These notes report only estimates from a machine-learned model of what the named methods would give, not calculations or measurements. Some random noise has been added.

In the case of interstitial B at the interface between SrSi and Si(110) (remark: an idealized interface), the dopant segregation energy (best interface site relative to the semiconductor interior, negative if the interface is preferred) from ML-predicted r2SCAN is about -4.1 eV.
Within the ML-predicted r2SCAN+rVV10 approximation, the work of adhesion (energy per area to part the interface into relaxed surfaces, leaving the impurity where the energy is lower) for a film of Ru(0001) on Y2SiO5(-111) (X2 oxyorthosilicate structure) with an amount of Cr equivalent to 0.25 ML at the interface (remark: this method failed a lab check: a work of adhesion's change between two substrates) takes the value 1.7 J/m².
As for the AsGa3V complex in silicon, the total binding energy (neutral cluster relative to all its separate neutral parts, positive if bound) with ML-predicted HSE06 comes out at 5.7 eV.
The table lists the ML-predicted r2SCAN+rVV10 work of separation after relaxation for Cr(110) on N-ended Ti3AlN(001) (antiperovskite structure) with 1.2e15 atoms/cm² of O between them (remark: this method has passed no lab check, and failed one on pairs that react) as about 2.2 J/m².
Note that the ML-predicted HSE06 pair binding energy (energy of the isolated neutral defects minus that of the neutral pair) for a single Mn atom replacing Si and a substitutional Sn atom in adjacent positions in the Si (Fd-3m) lattice is 0.2 eV.
Note that the ML-predicted HSE06 defect binding energy (pair and separate parts all uncharged, positive means bound) for Te substituting for C and a vacancy on the Si sublattice in adjacent positions in the 4H-SiC lattice is about 8.21 eV.
Within the ML-predicted r2SCAN approximation, the interfacial dopant segregation energy for Al substituting for Si at the interface of Zr5Ge3 on SiGe(110) (remark: an idealized interface) takes the value -1.06 eV.
This section concerns the nearest-neighbour configuration of one Zr atom in an interstitial position and an interstitial Zn atom in SiGe, ordered as zinc blende (the real alloy is random), whose binding energy (energy released when two neutral defects form a neutral pair) in ML-predicted HSE06 is 1.0 eV.
The segregation energy (negative when the best interface site is more stable than a site inside the semiconductor) for the As_Si substitutional defect at the boundary between Si(001) and a film of ScCu (remark: an idealized interface), according to ML-predicted r2SCAN, is about 0.0 eV.
Question: For the 1NN complex of one O atom in an interstitial position with one Co atom in an interstitial position in polar orthorhombic HfO2, what is the neutral binding energy (referenced to the two isolated neutral defects, positive if pairing is favoured) in ML-predicted HSE06? Answer: about 2.53 eV.
For a system consisting of the Cu(111)/orthorhombic perovskite-type LaScO3(100) interface after the addition of 8.0e14 O atoms per square centimetre (remark: this method failed a lab check: a work of adhesion's change between two substrates), the ML-predicted r2SCAN+rVV10 relaxed separation work is 1.5 J/m2.
For the interstitial trapping energy (energy before capture minus energy after, neutral charge states throughout) for the Pt interstitial bound to the Sb4V cluster in Si (Fd-3m), the ML-predicted HSE06 value is about 1.56 eV.
